Surrogate-model predictions

Task: estimate the surrogate r2SCAN result for K_Y with a neighbouring V_Y with charge -5 in Y2O3 (Ia-3) (bixbyite).
Answer: kinetic barrier to long-range diffusion 2.48 eV

Task: estimate the ML-HSE06 result for C on O's site next to a vacancy of Ge in quartz-type GeO2 (remark: shallow levels aren't counted).
Answer: transition level above valence band (0/-2) 4.56 eV

Task: estimate the ML-hybrid DFT (HSE06) result for an interstitial vanadium atom neighboring a Zr atom occupying a Si lattice site in alpha-quartz SiO$_{2}$ (P3$_{2}$21, No. 154).
Answer: association energy for ($\mathrm{Zr_{Si}}$–$\mathrm{vanadium_{i}}$)$^{•}$ from $\mathrm{Zr_{Si}}^{×}$ + $\mathrm{vanadium_{i}}^{•}$ (energy cost of separating the pair) 0.4 eV

Task: estimate the ML-HSE06 result for one Si atom in place of a host W atom and one Ga atom in place of a host W atom on neighbouring sites in bulk 2H-WS2 (remark: shallow levels aren't counted).
Answer: transition level below conduction band (0/-1) 1.3 eV

Task: estimate the ML-predicted HSE06 result for nitrogen hopping via vacancies in ZnS (F-43m) (zinc-blende, on S's site, paired with a vacancy of S, charge +1).
Answer: migration barrier 2.06 eV

Q: What does ML-predicted HSE06 give for the 1NN complex of N at an interstitial site with Au occupying one Si site in diamond cubic Si (remark: shallow levels aren't counted)?
A: The +1/0 level relative to the VBM is 0.13 eV.

Q: What does ML-HSE06 give for tin substituting for germanium paired with an iron atom at an interstitial site in SiGe, ordered as zinc blende (the real alloy is random)?
A: The complex binding energy for total charge 0 is 0.07 eV.

Q: What does ML-predicted HSE06 give for a single Be atom replacing Ga in the first coordination shell of a vacant Zn site in InGaZnO4 (P2/m) (an ordered alloy)?
A: The energy lowering upon pairing, Be_Ga(-1) + v_Zn(+1) → Be_Ga–v_Zn(0) is 0.66 eV.

Q: What does surrogate HSE06 give for substitutional Re on the Ga site in the first coordination shell of Ni at an interstitial site in beta-Ga2O3 (remark: shallow levels aren't counted)?
A: The location of ε(+3/+2) above the valence band edge is 1.87 eV.

Q: What does ML-estimated r2SCAN give for P atom at an interstitial site, q = +3 in hafnon, HfSiO4?
A: The energy barrier for diffusion (excluding formation) is 1.74 eV.

Task: estimate the ML-predicted HSE06 result for Na occupying one B site next to the V_N defect in h-BN.
Answer: charge-conserving binding energy for Na_B(0) + v_N(+1) → Na_B–v_N(+1) 4.18 eV

Q: What does ML-estimated HSE06 give for In on Al's site next to interstitial Fe in wurtzite AlN?
A: The E_B (neutral) is 0.16 eV.

Q: What does ML-predicted HSE06 give for the Ba_Si substitutional defect adjacent to substitutional O on the N site in β-Si3N4 (remark: shallow levels aren't counted)?
A: The (+2/+1) level measured from the valence band maximum is 0.06 eV.

Task: estimate the ML-estimated HSE06 result for an Y_Hf substitution beside In replacing a Hf atom in monoclinic HfO2.
Answer: binding energy (positive if they attract) (In_Hf(0) + Y_Hf(0) → In_Hf–Y_Hf(0)) 1.06 eV

Q: What does ML-estimated HSE06 give for substitutional hafnium on the gallium sublattice next to hafnium in place of one gallium atom in wurtzite GaN (P63mc)?
A: The binding energy (Fermi level at the conduction band's bottom) is -0.17 eV.

Task: estimate the estimated HSE06 result for Re on Al's site next to Y on La's site in rhombohedral LaAlO3.
Answer: binding energy associated with Re_Al(+3) + Y_La(0) → Re_Al–Y_La(+3) 0.09 eV

Task: estimate the ML-HSE06 result for interstitial Ge in charge state +4 in ZrSiO4 (I41/amd) (zircon-type).
Answer: migration barrier 1.07 eV

Q: What does surrogate HSE06 give for the B_In-Ca_In pair in bixbyite In2O3 (remark: shallow levels aren't counted)?
A: The thermodynamic charge transition level (+2/+1) from the valence band is 0.19 eV.

Task: estimate the surrogate HSE06 result for Li on Mo's site next to Re on Mo's site in bulk 2H-MoS2 (remark: shallow levels aren't counted).
Answer: ε(-1/-2) above the valence band maximum 0.66 eV

Task: estimate the estimated HSE06 result for Be at a Si site next to an extra, interstitial N atom in 3C-SiC (remark: shallow levels aren't counted).
Answer: +1/0 level relative to the VBM 0.75 eV

Q: What does surrogate HSE06 give for I at a site normally held by Te and La occupying one Zn site on neighbouring sites in ZnTe (F-43m) (remark: shallow levels aren't counted)?
A: The ε(+2/0) − E_V is 2.06 eV.

Q: What does ML-predicted HSE06 give for Sc substituting for Al immediately neighbouring H at an interstitial site in θ-Al2O3?
A: The binding energy of the pair in charge state +1 is 0.15 eV.

Q: What does ML-r2SCAN give for Cl interstitial in the -1 charge state in germanium?
A: The migration barrier is 1.17 eV.

Task: estimate the estimated HSE06 result for the La_Ti-V_O complex in rutile TiO2 (remark: shallow levels aren't counted).
Answer: +1/0 thermodynamic level (from VBM) 3.13 eV

Task: estimate the estimated HSE06 result for Ge at a Ce site paired with an O vacancy in fluorite CeO2.
Answer: neutral-state association energy 1.13 eV

Q: What does ML-HSE06 give for one C atom in place of a host Ca atom adjacent to the Ca vacancy in fluorite CaF2 (remark: shallow levels aren't counted)?
A: The transition level above valence band (+2/+1) is 0.99 eV.

Q: What does ML-HSE06 give for Be on Zn's site next to N on O's site in wurtzite ZnO (P63mc)?
A: The energy gain upon Be_Zn(0) + N_O(0) → Be_Zn–N_O(0) is 0.22 eV.

Task: estimate the ML-predicted HSE06 result for the 1NN complex of a single Zr atom replacing B with a single Cl atom replacing As in zinc-blende BAs.
Answer: binding energy associated with Cl_As(+1) + Zr_B(+1) → Cl_As–Zr_B(+2) 0.19 eV

Task: estimate the estimated HSE06 result for the B_Sn-Zn_Sn pair in rutile SnO2 (P42/mnm).
Answer: binding energy of the -2 complex 0.42 eV

Q: What does surrogate HSE06 give for indium substituting for strontium next to tin replacing a titanium atom in tetragonal SrTiO3 (remark: shallow levels aren't counted)?
A: The transition level above valence band (+1/0) is 3.38 eV.

Q: What does ML-estimated r2SCAN give for P(i)^-1 in CdTe (F-43m) (zinc-blende)?
A: The migration barrier is 0.71 eV.

Q: What does surrogate HSE06 give for a single O vacancy next to an interstitial Co atom in hexagonal La2O3 (remark: shallow levels aren't counted)?
A: The transition level above valence band (+2/+1) is 3.75 eV.